Estimates, from a fitted model

Columns: ML-estimated direct band gap [eV]; ML-estimated bulk modulus [GPa]; ML-estimated formation enthalpy [eV/atom]; ML-estimated Young's modulus [gigapascals]; ML-estimated band gap [eV]
TiSrCa<sub>3</sub>O<sub>6</sub>: 4.6, 109, -3.34, 172, 3.89
GaLu<sub>3</sub>O<sub>6</sub>: 5.6, 166, -3.51, 198, 5.34
EuErAgSe3: 1.7, 52, -1.69, 67, 1.79
Mn<sub>2</sub>Sb<sub>4</sub>O<sub>13</sub>: 2.5, 126, -1.71, 164, 1.69
Ag<sub>9</sub>LiTe<sub>5</sub>: 0.65, 50, -0.22, 34.2, 0.47
Cu<sub>0.83</sub>Ag<sub>0.17</sub>I: 2.5, 34.5, -0.35, 34.9, 2.94
NSeTa: 1.1, 70, -1.02, 110, 0.87
AgMgNdP<sub>2</sub>: 1.6, 69, -0.95, 104, 1.02
MoLaN<sub>3</sub>: 1.9, 161, -1.05, 190, 1.08
Ba2NbSbO6: 3.0, 92, -2.77, 111, 2.83
LiErZnSe<sub>3</sub>: 2.7, 45.4, -1.53, 62, 2.42
Zn<sub>2</sub>Sb<sub>2</sub>O<sub>7</sub>: 3.4, 172, -1.69, 209, 3.65
Ca0.79Sr0.21Ti0.995Mn0.005O3: 3.8, 176, -3.45, 258, 3.20
CuBS<sub>2</sub>O<sub>8</sub>: 3.2, 36.3, -1.57, 62, 3.40
BiTaMg<sub>2</sub>Rb<sub>6</sub>O<sub>9</sub>: 4.1, 48.4, -2.22, 60, 3.32
ZnH3C5I2Br2N: 3.1, 10.9, -0.16, 14.8, 2.62
LaMg1.8Cu0.2H7Pd: 2.3, 58, -0.42, 90, 1.27
Cd2Bi2O7: 1.5, 141, -1.08, 144, 1.90
Mg<sub>0.3</sub>Hg<sub>0.7</sub>F<sub>2</sub>: 5.1, 77, -2.23, 60, 4.68
BiAgCs<sub>2</sub>Br<sub>3</sub>I<sub>3</sub>: 2.2, 21.0, -1.11, 21.7, 2.05
Sn<sub>0.9</sub>Te<sub>0.1</sub>S: 1.1, 28.8, -0.46, 40.7, 1.08
Sn<sub>0.96</sub>In<sub>0.04</sub>S [Pnma]: 1.3, 34.0, -0.52, 47.0, 1.08
Rb4Se3: 1.9, 17.5, -1.14, 20.2, 1.73
Lu3Ga5S12: 3.3, 60, -1.44, 76, 2.82
As<sub>2</sub>Ga<sub>2</sub>O<sub>7</sub>Sr: 5.3, 52, -2.11, 62, 4.26
C0.92N0.08: 2.3, 116, 0.06, 238, 2.10
In<sub>6</sub>TiTe<sub>10</sub>: 1.0, 25.6, -0.45, 33.5, 0.70